Task: estimate the ML-r2SCAN+rVV10 with HSE06 band edges result for monolayer hafnium disulfide supported on platinum ditelluride (remark: this method failed a lab check).
Answer: Ec − EF at the interface 0.25 eV

Q: What does ML-r2SCAN+rVV10 with HSE06 band edges give for monolayer platinum disulfide supported on nickel monoaluminide (110) (remark: this method failed a lab check)?
A: The Ec − EF at the interface is 1.22 eV.

Task: estimate the ML-r2SCAN+rVV10 with HSE06 band edges result for monolayer molybdenum ditelluride supported on niobium diselenide (remark: this method failed a lab check).
Answer: Ec − EF at the interface 1.37 eV

Task: estimate the ML-r2SCAN+rVV10 with HSE06 band edges result for monolayer gallium telluride supported on nickel monoaluminide (110) (remark: this method failed a lab check).
Answer: Ec − EF at the interface 0.57 eV

Q: What does ML-r2SCAN+rVV10 with HSE06 band edges give for monolayer MoSi₂N₄ supported on tantalum carbide (100) (remark: this method failed a lab check)?
A: The Ec − EF at the interface is 0.01 eV.

Q: What does ML-r2SCAN+rVV10 with HSE06 band edges give for monolayer ZrNCl on Ta(110) (remark: this method failed a lab check)?
A: The Ec − EF at the interface is -0.05 eV.

Q: What does ML-r2SCAN+rVV10 with HSE06 band edges give for monolayer bismuth selenide supported on aluminum(110) (remark: this method failed a lab check)?
A: The Ec − EF at the interface is -0.85 eV.

Task: estimate the ML-r2SCAN+rVV10 with HSE06 band edges result for monolayer tin diselenide supported on magnesium(101̄0) (remark: this method failed a lab check).
Answer: Ec − EF at the interface 0.04 eV